Estimates for ideal, clean interfaces

[ML-r²SCAN+rVV10] rock salt-type CaO(110) covered by Pd(001) (remark: this method failed a lab check: a work of adhesion's change between two substrates): interface separation energy = 1.7 J m-2
[ML-r²SCAN+rVV10] P41212 Ti5Si4(001) on P4/nmm BaHI(001) (remark: this method failed a lab check: work of separation): work of separation per unit area = 0.73 J m-2
[ML-r²SCAN+rVV10] HoTl(100) (Pm3̄m) on CuGaO₂(011̄2) (R3̄m) (remark: this method failed a lab check: work of separation): work of separation per unit area = 2.53 J m-2
[ML-r²SCAN+rVV10] Ni₃Se₂(101̄1) (R32) on CdSe(110) (F4̄3m) (remark: this method failed a lab check: work of separation): work of separation per unit area = 0.66 J m-2
[ML-r²SCAN+rVV10] MnPt(110) (P4/mmm) on NdCd(110) (Pm3̄m): work of separation per unit area = 2.83 J m-2
[ML-r²SCAN+rVV10] Pt₂Si₃(0001) (P6₃/mmc) on Cu₂GeTe₃(010) (Imm2): work of separation per unit area = 1.07 J m-2
[ML-r²SCAN+rVV10] Cu(111) (Fm3̄m) on TiTc(100) (Pm3̄m): work of separation per unit area = 3.51 J m-2
[ML-r²SCAN+rVV10] 4H SiC(112̄0) on RbI(100) (Fm3̄m): work of separation per unit area = 0.42 J m-2
[ML-r²SCAN+rVV10] P63/mmc Tc(10-11) on Fm-3m Pt(100): work of separation per unit area = 5.57 J m-2
[ML-r²SCAN+rVV10] B(011̄2) (R3̄m) on HfO₂(001) (P4₂/nmc): work of separation per unit area = 2.97 J m-2
[ML-r²SCAN+rVV10] Cs(111) (Im3̄m) on AlSb(111)A (F4̄3m) (remark: this method failed a lab check: work of separation): work of separation per unit area = 0.69 J m-2
[ML-r²SCAN+rVV10] P-62m Pd2Ge(11-21) on C2/m Pt3Si(110): work of separation per unit area = 2.87 J m-2